a-C-B-Zr-N (33 at.% B, 11 at.% Zr and 11 at.% N, balance C, 2.854 g/cc) / ML-r2SCAN+rVV10 (remark: a learned potential made the glass) / energy of formation 0.0 eV/atom
NaCd2AuS4 (space group Cmmm), cadmium-site vacancy / ML-DD-RSH-CAM (remark: further charges may be stable) / E(0/−) - E_VBM 0.5 eV
CaTi2Ir2 (space group I4/mmm) / ML-r2SCAN+rVV10 / bulk modulus B 138 GPa
PbFCl-type BaHCl(001) on ferroelectric orthorhombic HfO2(100) / ML-r2SCAN+rVV10 with HSE06 band edges / valence band discontinuity ΔEv (positive if higher in BaHCl) 1.8 eV